Task: estimate the ML-r2SCAN+rVV10 with HSE06 band edges result for 1L BiOI contacted by Ti₂CCl₂ (remark: this method failed a lab check).
Answer: n-SBH -0.04 eV